Output of a DFT surrogate for known or invented materials (not first-principles results).

an ML model of a dielectric-dependent hybrid with spin–orbit coupling predicts that the LaScO3/SrSnO3 heterojunction on LaAl0.75Y0.25O3(001) (remark: this method failed a lab check) has a conduction band offset of SrSnO3 with respect to LaScO3 of -2.2 eV.
an ML model of a dielectric-dependent hybrid with spin–orbit coupling gives the Ba0.5Sr0.5TiO3/Sr0.5Pb0.5Zr0.75Ti0.25O3 heterojunction on CaZr0.5Ge0.5O3(001) (remark: this method failed a lab check) a conduction band offset of Sr0.5Pb0.5Zr0.75Ti0.25O3 with respect to Ba0.5Sr0.5TiO3 of 0.8 eV.
an ML model of a dielectric-dependent hybrid with spin–orbit coupling gives the YSc0.25In0.75O3/BaTiO3 heterojunction on YGa0.25Lu0.75O3(001) (remark: this method failed a lab check) a conduction band offset of BaTiO3 with respect to YSc0.25In0.75O3 of -2.0 eV.
an ML model of a dielectric-dependent hybrid with spin–orbit coupling gives the Ba0.5Sr0.5TiO3/KTa0.5Nb0.5O3 heterojunction on LaAlO3(001) (remark: this method failed a lab check) a conduction band offset of KTa0.5Nb0.5O3 with respect to Ba0.5Sr0.5TiO3 of -0.4 eV.